Formula; Symmetry; Case; Method; Result
triclinic Mg₄Zn₂Cd₆Te₃Se₅S₄; P1, no. 1; -; ML-r2SCAN meta-GGA; average LTC at 300 K excluding isotope scattering, from r2SCAN Boltzmann transport calculations 3.9 W/m·K
orthorhombic Li₄Cd₂GeSiTe₈; Pca2₁, no. 29; temperature: 300; ML-r2SCAN+rVV10; average LTC at 300 K excluding isotope scattering, from r2SCAN Boltzmann transport calculations 1.58 W/m·K
trigonal Cd₂SeO; P3m1, no. 156; -; ML-r2SCAN+rVV10; average LTC at 300 K excluding isotope scattering, from r2SCAN Boltzmann transport calculations 3.4 W/m·K
orthorhombic NaPdRhO₄; Imma, no. 74; at 300 K; ML-r2SCAN meta-GGA; lattice thermal conductivity κ_pure of isotopically pure material 21.0 W/m·K
Cs4Zn2SnGeTe8; F222; -; ML-r2SCAN+rVV10; average LTC at 300 K excluding isotope scattering, from r2SCAN Boltzmann transport calculations 0.39 W/m·K
trigonal Rb₂Y₂Se₃S; P3m1, no. 156; at 300 K; ML-r2SCAN meta-GGA; lattice thermal conductivity κ_pure of isotopically pure material 3.01 W/m·K
cubic TiSe₃O₈; Ia-3, no. 206; at 300 K; ML-r2SCAN meta-GGA; lattice thermal conductivity κ_pure of isotopically pure material 1.24 W/m·K
triclinic BaCa₂Si₃O₉; P-1, no. 2; -; ML-r2SCAN meta-GGA; average LTC at 300 K excluding isotope scattering, from r2SCAN Boltzmann transport calculations 2.37 W/m·K
monoclinic YFeSc₂O₆; P2₁, no. 4; at 300 K; ML-r2SCAN+U; lattice thermal conductivity κ_pure of isotopically pure material 5.0 W/m·K
tetragonal TlZnScS₃; P4/nmm, no. 129; at 300 K; ML-r2SCAN+rVV10; lattice thermal conductivity κ_pure of isotopically pure material 1.46 W/m·K
monoclinic Ba₆Er₃Th₃Te₂NO₁₃; C2/m, no. 12; at 300 K; ML-r2SCAN meta-GGA; lattice thermal conductivity κ_pure of isotopically pure material 2.55 W/m·K
trigonal ZnS₂O₆F₂; P-3, no. 147; at 300 K; ML-r2SCAN+rVV10; lattice thermal conductivity κ_pure of isotopically pure material 1.75 W/m·K
CdSc2O4; Fd-3m; -; ML-r2SCAN meta-GGA; average LTC at 300 K excluding isotope scattering, from r2SCAN Boltzmann transport calculations 13.5 W/m·K
orthorhombic AgTmGeO₄; Pnma, no. 62; -; ML-r2SCAN meta-GGA; average LTC at 300 K excluding isotope scattering, from r2SCAN Boltzmann transport calculations 2.31 W/m·K
triclinic Sc₅VIn₂O₁₃; P-1, no. 2; -; ML-r2SCAN meta-GGA; average LTC at 300 K excluding isotope scattering, from r2SCAN Boltzmann transport calculations 3.3 W/m·K
triclinic Fr₂Li₃Ti₂NO₅; P-1, no. 2; at 300 K; ML-r2SCAN meta-GGA; lattice thermal conductivity κ_pure of isotopically pure material 1.55 W/m·K
rhombohedral Mg₅Al₄In₂Ag₂As₄S₉; R3m, no. 160; -; ML-r2SCAN meta-GGA; average LTC at 300 K excluding isotope scattering, from r2SCAN Boltzmann transport calculations 3.8 W/m·K
monoclinic CaLaHgTaO₆; P2₁, no. 4; temperature: 300; ML-r2SCAN meta-GGA; average LTC at 300 K excluding isotope scattering, from r2SCAN Boltzmann transport calculations 1.78 W/m·K
orthorhombic YCuOBr₂; Cmme, no. 67; temperature: 300; ML-r2SCAN meta-GGA; average LTC at 300 K excluding isotope scattering, from r2SCAN Boltzmann transport calculations 1.98 W/m·K
monoclinic Pb₈S₁₁; C2, no. 5; at 300 K; ML-r2SCAN meta-GGA; lattice thermal conductivity κ_pure of isotopically pure material 0.52 W/m·K
triclinic Mg₄HgS₅; P-1, no. 2; -; ML-r2SCAN+rVV10; average LTC at 300 K excluding isotope scattering, from r2SCAN Boltzmann transport calculations 2.14 W/m·K
NdAl9P3Rh3O27; I4/m; at 300 K; ML-r2SCAN meta-GGA; lattice thermal conductivity κ_pure of isotopically pure material 12.9 W/m·K
monoclinic Ga₂C₂O₇; P2₁/c, no. 14; at 300 K; ML-r2SCAN meta-GGA; lattice thermal conductivity κ_pure of isotopically pure material 4.6 W/m·K
rhombohedral CoAl₃O₆; R32, no. 155; at 300 K; ML-r2SCAN+U; lattice thermal conductivity κ_pure of isotopically pure material 37 W/m·K